{"formula": "a-CaSiON (29.7 at.% Ca, 16 at.% Si, 39.7 at.% O and 14.7 at.% N)", "xc": "ML-r2SCAN with HSE06's shift", "remark": "a learned potential made the glass; this method failed a lab check", "refractive index at a wavelength of 633 nm": 1.848}
{"formula": "HfTi2O5", "sg": "Cmc21", "xc": "ML-r2SCAN+U", "mean acoustic wave velocity [km s⁻¹]": 3.69}
{"formula": "ZnMg4Te5", "sg": "I-4m2", "xc": "ML-GW (G0W0 from r2SCAN)", "estimated minimum direct band gap with spin-orbit coupling [eV]": 3.31}
{"formula": "Hg2SnSr2Se3S3", "sg": "Pnma", "xc": "ML-r2SCAN+rVV10", "ρ_calc [g/cm3]": 5.88}
{"formula": "Tl2CaSiS4", "sg": "I-42m", "xc": "ML-r2SCAN shifted to the HSE06 gap+SOC", "RI at 589 nm": 2.84}
{"formula": "In0.9375Ga0.0625As/Cd0.1875Mg0.8125S0.125Se0.875 heterojunction on a (001) InAs substrate", "xc": "ML-HSE06+SOC", "estimated energy gap of In0.9375Ga0.0625As [eV]": 0.283}
{"formula": "CdAg2GeS4", "sg": "Pmn2_1", "xc": "ML-r2SCAN meta-GGA", "average longitudinal optical (LO) phonon energy [meV]": 29.8}
{"formula": "Te2H10BV", "sg": "P212121", "xc": "ML-r2SCAN+rVV10", "estimated direct band gap [eV]": 1.57}